SrLa2SnO6 (R-3) | ML-HSE06 hybrid DFT | estimated E_gap 5.57 eV
GdBi17Sb6S36 (Pm) | ML-HSE06 hybrid DFT | estimated E_gap 1.73 eV
Y6P2AsS3 (P63/mmc) | ML-HSE06 hybrid DFT | estimated E_gap 0.00 eV
C24H28N4O4 (P-1) | ML-HSE06 hybrid DFT | estimated E_gap 4.15 eV